# Output of a DFT surrogate for real and hypothetical materials (not first-principles results)

In₀.₁₂₅Ga₀.₈₇₅N/Mg₀.₂₅Cd₀.₁₂₅Zn₀.₆₂₅O heterostructure, (0001) orientation, at the in-plane lattice constant of GaN / ML-HSE06 + SOC (remark: this method failed a lab check) / electron barrier from the first layer into the second: -0.01 eV
Au₂MgSn (space group Pm, no. 6), (011)-oriented surface / ML-DFT-r2SCAN / work function: 4.29 eV
interface between Au(111) and YOF(0001) (rhombohedral oxyfluoride structure) / ML-r2SCAN+rVV10 (remark: this method failed a lab check) / work of separation: 0.44 J/m²
Be₂MgP₂S₈ (space group Cc, no. 9) / ML-DFT-r2SCAN / predicted band gap: 2.83 eV
O₁₁UW₃ (space group Pmma, no. 51) / ML-r2SCAN+U / shear modulus: 86 GPa
amorphous Mo₇₃Si₄Ta₂₃ alloy / ML-DFT-r2SCAN (remark: a learned potential made the glass) / density: 11.37 g/cm³
a-In₀.₅₅Sn₀.₄₂Ga₀.₀₃O₁.₇₁ / ML-r2SCAN+rVV10 (remark: a learned potential made the glass) / formation energy: -1.78 eV/atom
AgMgZnZr (space group F4̄3m, no. 216) / ML-DFT-r2SCAN / bulk modulus: 95 GPa